CdCu₆Bi₂O₁₃ (space group R3̄m, No. 166), (011̄8) slab by ML-r2SCAN+rVV10 → specific surface energy 1.07 J/m²
rhombohedral RbTmO₂ (101̄4) on tetragonal SnO₂ (101) by ML-r2SCAN+rVV10 (remark: this method failed a lab check) → work of separation W_sep 1.33 J/m²